# Learned estimates of DFT results for possibly hypothetical materials

crystal	symmetry	method	result
LaTi2TcB7	P-3	ML-r²SCAN	ωp 2.91 eV
Ti2Cu3Pd6Pt3Rh15	I4/mmm	ML-r²SCAN	ωp 4.19 eV
Zr2V2Ru	P2/c	ML-r²SCAN	ωp 2.16 eV
Ni9Al2Te	P4/mmm	ML-r²SCAN+rVV10, from the Fermi surface	directionally averaged Drude plasma energy 2.15 eV